# Approximate values from a learned model for materials that may not exist (not simulated directly)

compound & space group & method & estimated band gap [eV] \\
\hline
monoclinic Be4Sb4IrSe8 & C2/m & ML-HSE & 0.31 \\
C4H6Np2Pd3 & P212121 & ML-HSE & 0.48 \\
orthorhombic SrBiPSe4 & Pnma & ML-DD-r2SCANH with spin-orbit coupling & 1.67 \\
monoclinic PbGa2O5 & P2_1/c & ML-HSE & 2.20 \\